Machine-learning estimates for real and hypothetical materials (not first-principles results):

When CeMnNa2S4 [P2/m] is calculated with ML-r2SCAN shifted to the HSE06 gap, the refractive index at 589 nm is 2.79.
When AsBe2Br [I-42d] is calculated with ML-r2SCAN+rVV10 shifted to the HSE06 gap, the refractive index at 589 nm is 2.49.